Estimated by a model fitted to DFT

beta-silicon nitride, Be–Mg defect pair (Be_Si–Mg_Si) by estimated HSE06 -> binding energy Eb (positive if bound) for neutral pair from neutral constituents 1.29 eV
tetragonal zirconia, migration of the Ru interstitial, 2+ charge state by ML-estimated HSE06 -> migration barrier 2.73 eV
cubic gallium arsenide, La–Te defect pair (La_Ga–Te_As) by estimated HSE06 -> binding energy Eb (positive if bound) for La_Ga[0] + Te_As[+] → (La_Ga–Te_As)[+] 0.05 eV
zinc-blende GaP [F-43m], Ga on P's site next to O on P's site by surrogate HSE06 (remark: shallow levels aren't counted) -> (+/0) CTL above the VBM 0.59 eV
fluorite-type calcium fluoride, migration of the N interstitial, 3+ charge state by estimated HSE06 -> migration barrier 1.01 eV
monoclinic hafnium oxide, Mo–Ta defect pair (Mo_Hf–Ta_Hf) by ML-predicted HSE06 (remark: shallow levels aren't counted) -> (3+/2+) CTL above the VBM 2.4 eV
sphalerite zinc selenide, Sr–W defect pair (Sr_Zn–W_Zn) by ML-HSE06 -> binding energy Eb (positive if bound) for EF at the CBM 0.07 eV
rutile (titanium dioxide), Al–Fe defect pair (Al_Ti–Fe_Ti) by ML-HSE06 -> binding energy Eb (positive if bound) for Al_Ti[-] + Fe_Ti[2-] → (Al_Ti–Fe_Ti)[3-] -0.05 eV
diamond cubic Si [Fd-3m], Cd on Si's site next to Se on Si's site by ML-estimated HSE06 -> binding energy Eb (positive if bound) for EF at the CBM 1.75 eV
CuAu-type InGaAs₂, Hf–Lu defect pair (Hf_In–Lu_Ga), long-range-ordered alloy by ML-predicted HSE06 -> binding energy Eb (positive if bound) for Hf_In[+] + Lu_Ga[0] → (Hf_In–Lu_Ga)[+] 0.03 eV
MgO [Fm-3m], C on Mg's site next to C on Mg's site by ML-HSE06 (remark: shallow levels aren't counted) -> (0/2-) CTL above the VBM 5.15 eV
4H-silicon carbide [P6₃mc, hexagonal], Ge–Pt defect pair (Ge_Si–Pt_Si) by ML-estimated HSE06 (remark: shallow levels aren't counted) -> (0/-) CTL above the VBM 1.46 eV
wurtzite BeO [P63mc], K on Be's site next to a vacancy of Be by ML-predicted HSE06 (remark: shallow levels aren't counted) -> (2-/3-) CTL above the VBM 4.16 eV
low quartz (silica), complex formed by Zn substituting for Si and a vanadium interstitial by ML-predicted HSE06 (remark: shallow levels aren't counted) -> (-/2-) CTL below the CBM 0.06 eV
wurtzite gallium nitride [P6₃mc, hexagonal], Ca–La defect pair (Ca_Ga–La_Ga) by ML-predicted HSE06 -> binding energy Eb (positive if bound) for neutral pair from neutral constituents 0.22 eV
HfZrO4 [Pc], Lu on Zr's site next to S on O's site, an ordered alloy by estimated HSE06 -> binding energy Eb (positive if bound) for neutral pair from neutral constituents 1.28 eV
IGZO (InGaZnO₄) [P2/m, monoclinic], Li–W defect pair (Li_Zn–W_Zn), long-range-ordered alloy by ML-predicted HSE06 (remark: shallow levels aren't counted) -> (3+/2+) CTL below the CBM 1.08 eV
2H-WSe2 [P63/mmc], Mn on W's site next to interstitial Be by surrogate HSE06 -> binding energy Eb (positive if bound) for neutral pair from neutral constituents 0.93 eV
carbon (C) [Fd-3m, cubic], vacancy–Mn defect pair (V_C–Mnᵢ) by ML-predicted HSE06 (remark: shallow levels aren't counted) -> (0/-) CTL below the CBM 1.78 eV
ZnS [F-43m], Si migration by the interstitial mechanism, zinc-blende, charge 0 by estimated r2SCAN -> migration barrier 0.8 eV
rhombohedral yttrium oxyfluoride, migration of the Ti interstitial, 2+ charge state by ML-estimated r2SCAN -> migration barrier 2.02 eV
β-gallium oxide, migration of the Ba_Ga–V_Ga pair, 4- charge state by estimated r2SCAN -> migration barrier 2.34 eV
2H-aluminum nitride, Sr–Ti defect pair (Sr_Al–Ti_Al) by ML-estimated HSE06 -> binding energy Eb (positive if bound) for Sr_Al[-] + Ti_Al[0] → (Sr_Al–Ti_Al)[-] 0.2 eV
diamond-cubic germanium, Al–Be defect pair (Al_Ge–Beᵢ) by ML-estimated HSE06 (remark: shallow levels aren't counted) -> (+/-) CTL above the VBM 0.66 eV